crystal	method	unrelaxed separation energy per unit area [J/m2]
monolayer MoSi2N4 on NiTe2	ML-r²SCAN+rVV10	0.29
Ti<sub>2</sub>CCl<sub>2</sub>/ML GaTe contact	ML-r²SCAN+rVV10	0.21
Al(100)/ML MoTe<sub>2</sub> contact	ML-r²SCAN+rVV10	0.41
PtTe<sub>2</sub>/ML SnSe<sub>2</sub> contact	ML-r²SCAN+rVV10	0.31
IrO<sub>2</sub>(110)/ML MoSe<sub>2</sub> contact	ML-r²SCAN+rVV10	0.51
Cu<sub>3</sub>Au(111)/ML GaSe contact	ML-r²SCAN+rVV10	0.56
monolayer α-In2Se3 (octahedral In down) on RuO2(110)	ML-r²SCAN+rVV10	0.48
As(01-12)/ML Bi<sub>2</sub>Te<sub>3</sub> contact	ML-r²SCAN+rVV10	0.33
RuAl(110)/ML SnO contact	ML-r²SCAN+rVV10	2.01
As(0001)/ML SnSe<sub>2</sub> contact	ML-r²SCAN+rVV10	0.32
VTe<sub>2</sub>/ML GaTe contact	ML-r²SCAN+rVV10	0.24
NiSi<sub>2</sub>(111)/ML PdS<sub>2</sub> contact	ML-r²SCAN+rVV10	1.06
monolayer TiS3 on Ca2N	ML-r²SCAN+rVV10	2.91
Pd(100)/ML SnSe<sub>2</sub> contact	ML-r²SCAN+rVV10	2.59
monolayer HfSe2 on NbSe2	ML-r²SCAN+rVV10	0.26
monolayer HfSe2 on NbC(100)	ML-r²SCAN+rVV10	0.84
Mg(0001)/ML α-In<sub>2</sub>Se<sub>3</sub> (octahedral In down) contact	ML-r²SCAN+rVV10	3.43
Ag(100)/ML InSe contact	ML-r²SCAN+rVV10	0.60
monolayer BiOBr on VTe2	ML-r²SCAN+rVV10	0.23
Cu(111)/ML GeSe contact	ML-r²SCAN+rVV10	1.21
monolayer ZrS3 on Ti2CCl2	ML-r²SCAN+rVV10	0.28
NiTe<sub>2</sub>/ML BiOI contact	ML-r²SCAN+rVV10	0.24
monolayer PtS2 on HfTe2	ML-r²SCAN+rVV10	0.24
Zr(10-10)/ML SnS contact	ML-r²SCAN+rVV10	4.87
monolayer BiOCl on CuZn(110)	ML-r²SCAN+rVV10	0.29
HfSiS/ML WSSe (S side down) contact	ML-r²SCAN+rVV10	0.29
NiSi<sub>2</sub>(110)/ML WSe<sub>2</sub> contact	ML-r²SCAN+rVV10	0.37
HfN(100)/ML PdSe<sub>2</sub> contact	ML-r²SCAN+rVV10	3.71
Td-WTe<sub>2</sub>/ML BiOI contact	ML-r²SCAN+rVV10	0.21
ZrTe<sub>2</sub>/ML GaS contact	ML-r²SCAN+rVV10	0.23
Ag(110)/ML GeSe contact	ML-r²SCAN+rVV10	0.97
monolayer PtS2 on Zn(10-10)	ML-r²SCAN+rVV10	0.51